Surrogate-model predictions

corundum (aluminum(III) oxide), substitutional sulfur impurity at the oxygen site complexed with a substitutional antimony impurity at the aluminum site; surrogate HSE06 (remark: shallow levels aren't counted); transition level above valence band (+4/+2) 0.75 eV
alpha-quartz silicon(IV) oxide (space group P3<sub>2</sub>21, trigonal), substitutional carbon impurity at the oxygen site complexed with a substitutional sodium impurity at the silicon site; ML-estimated HSE06; binding energy (positive if they attract) (C_O(0) + Na_Si(-3) → C_O–Na_Si(-3)) 0.22 eV
indium gallium zinc oxide (space group P2/m, monoclinic), substitutional strontium impurity at the indium site complexed with an interstitial hydrogen atom, ordered alloy structure; estimated HSE06; binding energy (positive if they attract) (between neutral defects) 3.19 eV
monoclinic hafnium(IV) oxide (space group P2<sub>1</sub>/c, monoclinic), substitutional niobium impurity at the hafnium site complexed with an interstitial cobalt atom; ML-HSE06; binding energy (positive if they attract) (Fermi level at the host's own trapped hole's level) -0.5 eV